| Formula | Space group | Method | Formation energy [eV per atom] |
|---|---|---|---|
| ScSnO₂(BO₃) | P2₁/c, monoclinic | ML-r²SCAN+rVV10 | -2.76 |
| NiSc₃O₆ (nickel scandium oxide) | Pa3̄, cubic | ML-r²SCANh | -3.17 |